Values estimated by a neural network for known or invented materials (not simulated directly)

With ML-r²SCAN and r²SCAN+rVV10, we obtain for Cs2Zn3Se4 [Fmmm] a static dielectric constant of 8.7.

Calculations on the junction between In0.0625Al0.5Ga0.4375N and Ga0.3125Al0.6875N on a (0001) ZnO substrate with ML-HSE06+SOC (remark: this method failed a lab check) yield a band offset CBM(second layer) − CBM(first layer) of 0.41 eV.

Calculations on the (101) facet of Sc2MoN4 [P2_12_12] (from the bulk band edges) with ML-r²SCAN yield an ionization potential of 5.09 eV.

Calculations on Nb on Si's site in MgAl2SiN4 [I-42m] with ML-r²SCAN with HSE06 band edges (remark: further charges may be stable) yield a trap level E_t − E_v (0/+1) of 3.60 eV.

With ML-r²SCAN, we obtain for Cd7Ge8 [P-4] a bulk modulus B_0 of 55 GPa.

With ML-r²SCAN, we obtain for Ti3V3Ga2GeC3 [P-3m1] an intraband plasma frequency of 2.90 eV.

With ML-HSE, we obtain for AlTiV2O6 [R3] a heat of formation of -2.92 eV atom⁻¹.

Calculations on the (110) facet of Na8Al6Si6O24S [P23] (from the bulk band edges) with ML-HSE yield an ionization potential of 6.98 eV.

With ML-r²SCAN, we obtain for Ti2Nb7Sb2As2WSe12 [R3m] a heat of formation of -0.86 eV atom⁻¹.

Calculations on the (101) surface of PrPaO4 [I41/amd] with ML-r²SCAN+rVV10 yield a surface energy per unit area of 1.22 J/m^2.

With ML-HSE, we obtain for Sr2MnNbO6 [C2/c] a high-frequency dielectric constant ε_∞ of 4.72.

With ML-r²SCAN on a learned potential's paths, we obtain for Zr diffusion via vacancies in Zr11Os4 [Fm-3m] (path: the easiest) a migration barrier of 0.96 eV.